compound & space group & system & functional & remark & result \\
\hline
Ir(111) on top of B-terminated W$_{2}$B(001) & - & - & ML-r2SCAN+rVV10 & this method failed a lab check & work of separation W$_{sep}$ 4.94 J/m² \\
KLiThBr$_{6}$ & P$\bar{3}$1c & - & ML-r2SCAN and r2SCAN+rVV10 & - & low-frequency dielectric constant 6.54 \\
Zr2C & Pnma & (011) surface & an ML model of the study of adsorption in HSE06 (starting from r2SCAN's structures) & - & adsorption energy E$_{ads}$ of CO calculated with the HSE06 hybrid functional -3.33 eV \\
tetragonal Ba$_{2}$CaWO$_{6}$(001) with an orthorhombic AlInN$_{2}$(010) [wurtzite (10-10)] overlayer & - & - & ML-r2SCAN+rVV10 with HSE06 band edges & - & barrier height for holes going from AlInN$_{2}$ to Ba$_{2}$CaWO$_{6}$ 1.41 eV \\